# Values estimated by a neural network for materials that may not exist

According to ML-HSE06 hybrid DFT, a Mg_{In} center in Bi₂In₄S₉ (P-3c1) (remark: further charges may be stable) has a transition level above valence band (0/-1) of 0.03 eV.
At the ML-r2SCAN+rVV10 level, R3c Ag3AsS3(11-20) on C2/m AlNbO4(20-1) (remark: this method failed a lab check) shows a work of separation of 0.59 J/m².
According to ML-r2SCAN meta-GGA, a CoAs contact on InAlP₂(001) has an interface energy of 1.00 J/m².
According to ML-r2SCAN meta-GGA, AcIr₂Si₂(1 0 0) (P2₁/c) has a work function of 3.65 eV.
At the ML-r2SCAN meta-GGA level, RhPd₆Ag (C2/m) shows a bulk modulus of 175 GPa.
At the ML-r2SCAN+rVV10 level, Fe(110) on ZnTiO3(10−14) (ilmenite structure) (remark: this method failed a lab check) shows a work of separation of 1.81 J/m².
At the ML-r2SCAN with hybrid band edges level, Zr₀.₈Ga₀.₂O₁.₆₃N₀.₁₈/MoS₂ monolayer (remark: a learned potential made the glass; this method failed a lab check) shows an electron barrier of 1.74 eV.
At the ML model of a dielectric-dependent hybrid+SOC level, LaAl0.25In0.75O3/SrTiO3 on KTaO3(001) (remark: this method failed a lab check) shows an electron barrier from the first layer into the second of -1.91 eV.
At the ML-HSE06+SOC level, the InAs–In₀.₅Al₀.₅As₀.₇₅Sb₀.₂₅ heterointerface on In₀.₃₁₂₅Al₀.₆₈₇₅As(001) (remark: this method failed a lab check) shows an electron barrier from the first layer into the second of 0.79 eV.
According to ML-r2SCAN+rVV10, K₃PaSn₂Te₆ (C2/m) has a hole mass of 0.87 m_e.
At the ML-r2SCAN meta-GGA level, Nd₂Ge₃O₉ (P-1) shows a hole mass of 5.8 m_e.
According to ML-r2SCAN meta-GGA, Hg₃Bi₆Te₄Se₈(1 1 0) (P4/ncc) (from the bulk band edges) has an ionization potential of 5.12 eV.
According to ML-r2SCAN meta-GGA, ZrMn4CuPd16 (P4) has a formation energy of -0.41 eV per atom.
According to ML-r2SCAN meta-GGA, Ti₃FeO(1 -1 3) (P1) has a surface energy of 2.06 J/m².
According to ML-r2SCAN meta-GGA, LaY3Ge3Se3S9 (Cc) has a mean lattice thermal conductivity with one isotope of each element at 300 K by the Boltzmann equation in r2SCAN of 0.50 W/(m K).
At the ML-r2SCAN+rVV10 level, amorphous Si27Ge6Se67 (remark: a learned potential made the glass) shows a Young's modulus of 12.7 GPa.
According to ML-r2SCAN meta-GGA, CaPdO₃(0 1 0) (C222₁) (from the bulk band edges) has an ionization potential of 5.73 eV.
At the ML-r2SCAN meta-GGA level, ordered NbW₂.₅Mo₂.₅ (C2/m) shows a plasma frequency of 6.54 eV.
According to ML-r2SCAN, quasi-harmonic to first order, Ti₃FeN (Pm-3m) has a mean linear thermal expansion at 300 K by r2SCAN of 6.8 10⁻⁶/K.
According to ML-r2SCAN+rVV10 with HSE06 band edges, the HfSe₂ monolayer/1T-TaSe₂ interface (remark: this method failed a lab check) has an electron barrier of 0.32 eV.
At the ML-r2SCAN meta-GGA level, amorphous (La₂O₃)₀.₃₉₉(SiO₂)₀.₆₀₁ (remark: a learned potential made the glass) shows a static dielectric constant of 15.8.
According to ML-r2SCAN meta-GGA, amorphous Co₆₇Hf₆B₂₇ (remark: a learned potential made the glass; the modulus is about 15% above a fully relaxed glass's) has a Young's modulus of 195 GPa.
According to ML-GGA-PBEsol, Ta₃Zn₂InC (Fd-3m) has a formation energy of -0.27 eV per atom.
According to ML-r2SCAN+rVV10, I-4 Cu₂ZnSnS₄(001) covered by C2/m Al₂O₃(100), lattice match 2 (remark: this method failed a lab check) has a work of separation of 0.65 J/m².
According to ML-r2SCAN meta-GGA, Na₈Ti₃Tl₂Si₆O₂₅ (I-4) has a hole mass of 9.9 m_e.
At the ML-r2SCAN meta-GGA level, Zr₃₆Ta₇Zn₂₈Ga(1 0 3) (P4mm) shows a work function of 3.92 eV.
According to an ML model of a dielectric-dependent hybrid+SOC, the β-(InₓGa₁₋ₓ)₂O₃ (x = 0.125)–β-AlₓIn₁₋ₓGaO₃ (x = 0.5) heterointerface on β-AlGaO₃(−201) (remark: this method failed a lab check) has an electron barrier from the first layer into the second of 0.10 eV.
At the ML-r2SCAN meta-GGA level, V₄CrRu₅ (P4/mmm) shows a predicted band gap of 0.00 eV.
According to ML-r2SCAN meta-GGA, AgMn₄S₈(1 0 0) (F-43m) has a surface energy of 0.34 J/m².
At the ML-r2SCAN meta-GGA level, the (110) surface of MgRhCuSn (F-43m) shows a surface energy of 1.02 J/m².
At the ML-r2SCAN meta-GGA level, ScTiSbO₆ (P2₁/c) shows an electronic permittivity of 4.87.
At the ML-r2SCAN meta-GGA level, the (100) surface of MoVIr (Cmcm) shows a work function of 4.62 eV.